# Predictions of a model fitted to DFT (not calculations)

We ran ML-r2SCAN on IrHfBa₂O₆ (No. 225) and found that its states at the Fermi level is 0.356 per eV per atom.
When La₆OF₁₁ (No. 8) is calculated with ML-r2SCAN+U, the universal anisotropy index is 0.30.
We ran ML-r2SCAN+rVV10 on BeGeSb₂ (No. 122) and found that its hole mass (along c) is 0.254 m_e.
When Y₆Zn₂Ag₈As₆Pd₃ (No. 6) is calculated with ML-r2SCAN, the rms Fermi velocity is 4.64 ×10⁵ m/s.
We ran ML-r2SCAN+rVV10 with HSE06 band edges on Se vacancy in Ca3InSe4Br (I4/mcm) (in the growth that favours it most) (remark: further charges may be stable) and found that its formation energy with Fermi level at valence band top (charge +1) is 0.44 eV.
When AgCuPdRu₃Y₃ (No. 189) is calculated with ML-r2SCAN, the elastic constant (C44) is 44.9 GPa.
When W₂TaB (No. 141) is calculated with ML-r2SCAN, the interband ε2 (5 eV) is 15.3.
When NiRhZr₆ (No. 148) is calculated with ML-r2SCAN, the plasmonic quality −ε1/ε2 at 633 nm is 0.31.
We ran ML-r2SCAN on C2Cl4F2 (C2/m) (at 300 K) and found that its heat capacity weighted anharmonic linewidth percent of frequency is 5.77.
When RhPt₄Ni₄Zn₃Hf₄ (No. 47) is calculated with ML-r2SCAN, the cohesive energy with spin-orbit coupling is 5.32 eV/atom.
We ran ML-r2SCAN+U and HSE06 on CoRh2O4 (Fd-3m) and found that its reflectance below the gap is 0.184.
We ran ML-r2SCAN on AgScKO₂ (No. 11) and found that its states at Fermi level is 0.094 per eV per atom.
When Mg4Bi2RuO12 (P-42m) is calculated with ML-r2SCAN, the elastic constant (C11) is 222 GPa.
We ran ML-r2SCAN+rVV10 shifted to the HSE06 gap on La6ThTe2IrBr13 (P-1) and found that its birefringence at 589 nm is 0.54.
When Fr2NaScF6 (Fm-3m) is calculated with ML-HSE06, the reflectance below the gap is 0.0419.
We ran ML-r2SCAN on RhFeB₈ (No. 43) and found that its volume is 8.05 Å³/atom.
We ran ML-r2SCAN on LaMgGe2 (I41/amd) and found that its interband ε2 (2 eV) is 21.0.
When a (0001) slab of Mo₃PbS₈ (No. 187) (from the bulk band edges) is calculated with ML-HSE06, the electron affinity is 3.78 eV.
We ran ML-r2SCAN on Pt₂PdMg₃ (No. 123) and found that its plasmonic quality −ε1/ε2 at 633 nm is 0.74.
We ran ML-r2SCAN on In₂Au₃Ga₃ (No. 5) and found that its Young's modulus is 50 GPa.
We ran ML-HSE06 on Ca₄LaO₁₀B₃ (No. 8) and found that its birefringence is 0.035.
When Ca₄Sc₇Si₂Sb₄Rh (No. 12) is calculated with ML-r2SCAN, the interband ε2 (1 eV) is 15.4.
We ran ML-HSE06 on Cr₂S₃O₁₂ (No. 33) and found that its largest atomic moment is 2.48 μB.
When a missing Sr atom (V_Sr) in SnAg₂SrSe₃S (No. 1) (in the growth environment that most promotes this defect) is calculated with ML-r2SCAN with HSE06 band edges (remark: further charges may be stable), the formation energy with Fermi level at valence band top (charge -1) is 0.57 eV.